Estimated by a model fitted to DFT

Ti(0001) on WO3(010) (monoclinic tungsten trioxide structure) / surrogate r2SCAN+rVV10 (remark: this method failed a lab check: a work of adhesion's change between two substrates) / work of separation: 3.9 J/m²
ScSb(100) on La2TiO5(100) / surrogate r2SCAN+rVV10 (remark: this method failed a lab check: work of separation) / work of separation: 1.3 J/m²
P63/mmc NbSe2(0001) on I4/mmm TiH2(112) / surrogate r2SCAN+rVV10 / work of separation: 1.8 J/m²
Ta3AlC2(0001) on Ag2SeO4(001) / surrogate r2SCAN+rVV10 (remark: this method failed a lab check: work of separation) / work of separation: 5.5 J/m²
Nb3B4(001) on LaZn5(11-21) / surrogate r2SCAN+rVV10 / work of separation: 3.2 J/m²
F-43m BeS(110) on Imma Zn2SnO4(010) [spinel (110)] / surrogate r2SCAN+rVV10 / work of separation: 1.7 J/m²
Im-3m Li(111) on Pm-3m Pd3Sn(111) / surrogate r2SCAN+rVV10 / work of separation: 2.1 J/m²
TaB2(10-11) on Ti5Te4(110) / surrogate r2SCAN+rVV10 / work of separation: 1.2 J/m²